Values estimated by a neural network for known or invented materials (not simulated directly):

Cd5Al4S11 (space group C2); ML-r2SCAN+rVV10 (remark: without LO-TO splitting); highest zone-center phonon: 470 cm⁻¹
rhombohedral Rb3La2AuS4 (space group R-3m); ML-r2SCANh; estimated band gap: 2.91 eV
rhombohedral NaSmSe2 (space group R-3m), N_Se, under the most favorable growth conditions for the defect; ML-r2SCAN+rVV10 with HSE06 band edges (remark: further charges may be stable); formation energy with Fermi level in mid gap: 1.26 eV
monoclinic K3Ca2SbO6 (space group C2/m), V_O^×, O-rich limit; ML-HSE06; formation energy: 4.53 eV